# Learned estimates of DFT results for real and hypothetical materials

ML-r2SCAN with HSE06 band edges gives a zinc-on-sulfur antisite defect (Zn(S)) in Bi2 S4 Zn1 [Amm2] (at the defect's most favorable μ limit) (remark: further charges may be stable) a formation energy with Fermi level in mid gap of 1.1 eV.
ML-r2SCAN with HSE06's shift predicts that amorphous Si79Mo17Zr4 oxynitride with 50% N (remark: a learned potential made the glass; this method failed a lab check) has a predicted Tauc gap of 3.4 eV.
ML-r2SCAN gives a neutral technetium monovacancy (V(Tc)) in As7 Mg16 N24 Tc1 [P1] (technetium-rich environment) a formation energy of 3.0 eV.
ML-r2SCAN gives InGaF6 [Pbcn] a shear modulus of 38 GPa.
ML-PBEsol gives the (131) surface of Mn3GeSi5 [C2] a surface energy of 2.1 J/m2.
ML-r2SCAN predicts that a Mo3Ga contact on InGaAs2 (001) has an interface energy of 1.3 J/m².
ML-r2SCAN+rVV10 gives C5Zn5CuN6O [P1] a formation energy of -0.1 eV/atom.
ML-r2SCAN predicts that the Bi1 O32 Tb7 V8(001) surface [I-4] has a surface energy of 0.8 J/m2.
ML-HSE06 gives substitutional sulfur on the iodine site (S(I)) in actinium triiodide (AcI3) [P6_3/m] (remark: further charges may be stable) a transition level above valence band (0/-1) of 1.0 eV.
ML-r2SCAN predicts that V solute in Mo at 750 K has a free energy of segregation to grain boundaries of 0.0 eV.
ML-r2SCAN+rVV10 with HSE06 band edges gives TaC (100)/monoclinic HfO2 (11-1) (remark: this method failed a lab check) an electron barrier of 1.5 eV.
ML-r2SCAN gives a neutral Na vacancy in NaMg2AlS4 [I-42m] (Na-rich) a formation energy of 3.9 eV.